Estimated by a model fitted to DFT

1. monoclinic HfO2 [P21/c], Mo on Hf's site next to interstitial H: ML-HSE06 binding energy (positive if they attract) (Mo_Hf(+2) + H_i(+1) → Mo_Hf–H_i(+3)) -0.36 eV
2. monoclinic ZrO2 [P21/c], complex of a single H interstitial and substitutional Li on the Zr site at nearest-neighbour separation: ML-estimated HSE06 fixed-charge binding energy (q = -4) -0.26 eV
3. α-Al2O3 [R-3c], missing Al atom beside substitutional Lu on the Al sublattice: ML-HSE06 binding energy of the complex formed via Lu_Al(0) + v_Al(-2) → Lu_Al–v_Al(-2) 0.72 eV
4. 4H-SiC, Te at a Si site beside O in place of one C atom: ML-predicted HSE06 E_B (neutral) 2.26 eV
5. α-quartz SiO2, Ag on Si's site next to a vacancy of O: ML-estimated HSE06 (remark: shallow levels aren't counted) -1/-2 level relative to the VBM 4.92 eV